Surrogate-model predictions

| Crystal | Space group | System | Functional | Result |
|---|---|---|---|---|
| monoclinic HfO2 | No. 14 | (Sc_Hf + B_Hf) complex | estimated hybrid DFT (HSE06) | binding energy of the complex (positive means attraction) for (B_Hf-Sc_Hf)^× from B_Hf^• + Sc_Hf′ 1.04 eV |
| 4H-SiC | P63mc | Al on Si's site next to Sn on C's site | ML-estimated hybrid DFT (HSE06) | binding energy of the complex (positive means attraction) for E_F at the CBM -0.12 eV |